Properties predicted by machine learning for materials that may not exist:

When the LaNaTe2 (012) surface (P21/m, No. 11) is calculated with ML-r²SCAN, the estimated surface bandgap E_g is 1.56 eV.

When the Br6Rb2W (201) surface (C2/m, No. 12) is calculated with ML-r²SCAN+U+rVV10, the estimated surface bandgap E_g is 1.29 eV.

We ran ML-r²SCAN on the CrO5Sr2 (001) surface (C2/m, No. 12) and found that its estimated surface bandgap E_g is 1.24 eV.

When the (111) surface plane of Ba2YNbO6 (barium yttrium niobate) (Fm-3m, No. 225) is calculated with ML-r²SCAN, the estimated surface bandgap E_g is 1.95 eV.

When the Ag2CdSiTe4 (101) surface (I-42m, No. 121) is calculated with ML-r²SCAN+rVV10, the estimated surface bandgap E_g is 0.70 eV.

We ran ML-r²SCAN on the Ag2F4Pd (112) surface (I4/mmm, No. 139) and found that its estimated surface bandgap E_g is 1.13 eV.

We ran ML-r²SCAN on the C2N4OY2 (110) surface (C2/c, No. 15) and found that its estimated surface bandgap E_g is 3.60 eV.

We ran ML-r²SCAN+U on the F6ReY (0001) surface (R-3, No. 148) and found that its estimated surface bandgap E_g is 1.08 eV.

When the MnO4Ra2 (100) surface (Pbam, No. 55) is calculated with ML-r²SCAN, the estimated surface bandgap E_g is 0.94 eV.

We ran ML-r²SCAN on the AlGa3P4 (100) surface (P-43m, No. 215) and found that its estimated surface bandgap E_g is 1.39 eV.

We ran ML-r²SCAN+U+rVV10 on the O7PbV2 (10-2) surface (P21, No. 4) and found that its estimated surface bandgap E_g is 1.64 eV.

We ran ML-r²SCAN+rVV10 on the (112) surface of CaGe4Te5 (I4/mmm) and found that its estimated surface bandgap E_g is 0.47 eV.